These calculated values have been blurred a little, so none is exact

HfO₂ in Pca2₁, oxygen–hafnium divacancy by approximate HSE06 (remark: the host may rearrange around v_Hf–v_O(+2); a lower state of v_Hf–v_O(+2) may be missing; the host may rearrange around v_Hf–v_O(+1)) -> transition level above valence band (+2/+1) 1.44 eV
sapphire (Al₂O₃), O monovacancy complexed with substitutional Ca on the Al site by approximate HSE06 -> binding energy (positive if they attract) (Ca_Al(-1) + v_O(0) → Ca_Al–v_O(-1)) 0.47 eV
wurtzite AlN in P6₃mc, interstitial N complexed with substitutional Ga on the Al site by approximate HSE06 -> transition level below conduction band (+3/+2) 5.35 eV
SiC in P6₃mc, diffusion of interstitial S, 4H, q = 0 by approximate r2SCAN -> migration barrier (within the (0 0 1) plane) 1.01 eV